compound & space group & functional & shear modulus [GPa] \\
\hline
CsNaTe & P21/m & ML-r²SCAN & 7.5 \\
orthorhombic Al$_2$CrO$_5$ & Cmcm, orthorhombic & ML-r²SCAN+U & 110 \\
Ti6O5(PO4)5 & P1 & ML-r²SCAN & 51 \\
tetragonal TmBeGe & P4/nmm, tetragonal & ML-r²SCAN & 74 \\
Ca3Fe4V6Se24 & P-1 & ML-r²SCAN+U & 11.6 \\
Y2Cu2BiAs2 & R-3c & ML-r²SCAN+rVV10 & 38.5 \\
monoclinic K$_2$Hg$_2$ZnSiSe$_6$ & C2/c, monoclinic & ML-r²SCAN & 11.5 \\
Cu2ZnGeO4 & C2/m & ML-r²SCAN & 56 \\